Neural-network predictions for known or invented materials (not calculations).

When the gallium arsenide/HgxMg1−xS (x = 0.0625) heterojunction on GaAs(001) is calculated with ML-HSE06 with spin–orbit coupling (remark: this method failed a lab check), the hole barrier from the first layer into the second is 2.25 eV.

When the InxGa1−xAs (x = 0.5)/indium arsenide heterojunction on InP(110) is calculated with ML-HSE06 with spin–orbit coupling (remark: this method failed a lab check), the hole barrier from the first layer into the second is -0.20 eV.

We ran ML-HSE06 with spin–orbit coupling on the In0.75Ga0.25As0.8125Sb0.1875/Zn0.9375Mg0.0625S0.1875Se0.8125 heterojunction on Si0.5Ge0.5(001) (remark: this method failed a lab check) and found that its hole barrier from the first layer into the second is 1.58 eV.

When the gallium antimonide/Hg0.25Cd0.75S0.125Se0.875 heterojunction on GaSb(001) is calculated with ML-HSE06 with spin–orbit coupling (remark: this method failed a lab check), the hole barrier from the first layer into the second is 1.20 eV.

We ran ML-HSE06 with spin–orbit coupling on Al0.9375Ga0.0625As/In0.875Ga0.125P on GaAs(001) (remark: this method failed a lab check) and found that its hole barrier from the first layer into the second is -0.17 eV.

When In0.25Al0.75As/ZnS0.3125Te0.6875 on AlP0.5625Sb0.4375(001) is calculated with ML-HSE06 with spin–orbit coupling (remark: this method failed a lab check), the hole barrier from the first layer into the second is -0.20 eV.

When the aluminum antimonide/AlAs1−xSbx (x = 0.875) heterojunction on AlSb(110) is calculated with ML-HSE06 with spin–orbit coupling (remark: this method failed a lab check), the hole barrier from the first layer into the second is 0.02 eV.

When In0.1875Ga0.8125As/GaAs0.8125P0.1875 on GaAs(110) is calculated with ML-HSE06 with spin–orbit coupling (remark: this method failed a lab check), the hole barrier from the first layer into the second is 0.17 eV.

When Ge/Al0.8125Ga0.1875P on Si0.3125Ge0.6875(001) is calculated with ML-HSE06 with spin–orbit coupling (remark: this method failed a lab check), the hole barrier from the first layer into the second is 1.47 eV.

When the gallium nitride/Mg0.125Cd0.125Zn0.75O heterojunction on Cd0.1875Zn0.8125O(0001) is calculated with ML-HSE06 with spin–orbit coupling (remark: this method failed a lab check), the hole barrier from the first layer into the second is 0.11 eV.

When the AlxGa1−xP (x = 0.9375)/In0.1875Ga0.8125P0.8125Sb0.1875 heterojunction on InP(001) is calculated with ML-HSE06 with spin–orbit coupling (remark: this method failed a lab check), the hole barrier from the first layer into the second is -0.67 eV.

When the Hg0.5625Cd0.3125Mg0.125S0.375Se0.625/InxAl1−xSb (x = 0.125) heterojunction on In0.625Al0.375As(001) is calculated with ML-HSE06 with spin–orbit coupling (remark: this method failed a lab check), the hole barrier from the first layer into the second is -1.11 eV.